According to ML-r²SCAN+rVV10, BSe2 (P21/c) has a hole effective mass m_p* of 1.65 mₑ.
According to ML-r²SCAN+rVV10, Y4AuTe2 (R-3m) has a formation enthalpy of -1.15 eV atom⁻¹.